Approximate values from a learned model for real and hypothetical materials (not calculations).

[ML-DFT (r2SCAN)] Pd₈In₂N in Immm, no. 71: ΔHf = -0.31 eV per atom
[ML-DFT (r2SCAN)] Ba₁₂In₄Ge₃C₆O₃₈ in C2/m, no. 12: ΔHf = -2.31 eV per atom
[ML-r²SCAN+U+rVV10] Mn₇Zn₃Cr₃Si₅O₃₃ in P-1, no. 2: ΔHf = -2.24 eV per atom
[ML-r²SCANh] ruthenium diselenide in Cmce, no. 64: ΔHf = -0.45 eV per atom
[ML-r²SCAN+U] Fe₃ZrO₅ in Pc, no. 7: ΔHf = -2.21 eV per atom
[ML-DFT (r2SCAN)] InMg₄V₄ in P4₂/nmc, no. 137: ΔHf = 0.06 eV per atom
[ML-DFT (r2SCAN)] Ga₃GeB₃Pt₂Rh₃ in Pnma, no. 62: ΔHf = -0.41 eV per atom
[ML-r²SCAN+U] Sr₄GaFeAs₂O₁₂ in Pmn2₁, no. 31: ΔHf = -2.43 eV per atom
[ML-hybrid DFT (HSE06)] Sr2CeNb2N6 in I4/mmm: ΔHf = -1.26 eV per atom
[ML-r²SCAN+rVV10] HgCdS₂ in Pnma, no. 62: ΔHf = -0.44 eV per atom
[ML-DFT (r2SCAN)] Hf9Zn6FeMo3 in Immm: ΔHf = -0.20 eV per atom
[ML-DFT (r2SCAN)] ScSrGa₆ in P-6m2, no. 187: ΔHf = -0.42 eV per atom
[ML-DFT (r2SCAN)] YNi₃C in Pm-3m, no. 221: ΔHf = -0.21 eV per atom
[ML-DFT (r2SCAN)] Zr4Cu2Tl2N in P4/mmm: ΔHf = -0.51 eV per atom
[ML-DFT (r2SCAN)] OsSi₃O₂ in P-3m1, no. 164: ΔHf = -1.31 eV per atom
[ML-hybrid DFT (HSE06)] lead titanate in P4/nmm, no. 129: ΔHf = -2.36 eV per atom
[ML-DFT (r2SCAN)] MnCo₅Ag₂Ru₈ in I4/mmm, no. 139: ΔHf = 0.21 eV per atom
[ML-rev-vdW-DF2] HfBaSeS₅ in Pm, no. 6: ΔHf = -1.22 eV per atom
[ML-r²SCAN+rVV10] Yb4Ti4NO2F27 in Pm: ΔHf = -3.57 eV per atom
[ML-DFT (r2SCAN)] SrLaZr₂SbO₅ in P4/nmm, no. 129: ΔHf = -3.16 eV per atom
[ML-DFT (r2SCAN)] ScTi₃As in I4mm, no. 107: ΔHf = -0.55 eV per atom
[ML-DFT (r2SCAN)] La8Pd5Pt in I-4: ΔHf = -0.79 eV per atom
[ML-DFT (r2SCAN)] CuNiP2O7 in C2: ΔHf = -1.90 eV per atom
[ML-r²SCAN+rVV10] strontium peroxide in I4/mmm, no. 139: ΔHf = -2.10 eV per atom
[ML-r²SCAN+rVV10] MgHg4Se5 in I4122: ΔHf = -0.41 eV per atom
[ML-r²SCAN+rVV10] AuInHfO₅ in P42₁2, no. 90: ΔHf = -2.01 eV per atom
[ML-DFT (r2SCAN)] Ta₂NbAl₇FePt₃ in R3m, no. 160: ΔHf = -0.66 eV per atom
[ML-DFT (r2SCAN)] BaCa5Se3O18 in P2: ΔHf = -1.83 eV per atom
[ML-DFT (r2SCAN)] SrPdV₂O₈ in P-3, no. 147: ΔHf = -2.20 eV per atom
[ML-DFT (r2SCAN)] CoRhIr in P3m1, no. 156: ΔHf = 0.04 eV per atom
[ML-DFT (r2SCAN)] cubic aluminum fluoride: ΔHf = -3.73 eV per atom
[ML-r²SCANh] CoInTiSe₃ in P2₁/m, no. 11: ΔHf = -0.82 eV per atom